Estimated by a model fitted to DFT

{"formula": "body-centered tetragonal indium(101) grown on cubic HoTl(111)", "xc": "ML-r2SCAN+rVV10", "work of separation [J/m²]": 1.76}
{"formula": "tetragonal Zr3Si(100) grown on cubic barium oxide (100)", "xc": "ML-r2SCAN+rVV10", "remark": "this method failed a lab check: work of separation", "work of separation [J/m²]": 1.74}
{"formula": "I4/mmm ZrAl3(101) on P4/mmm TiAlN2(001) [rock salt (100)]", "xc": "ML-r2SCAN+rVV10", "work of separation [J/m²]": 2.15}
{"formula": "R-3m HgIn(01-12) on R-3c MgCO3(10-14)", "xc": "ML-r2SCAN+rVV10", "remark": "this method failed a lab check: work of separation", "work of separation [J/m²]": 0.38}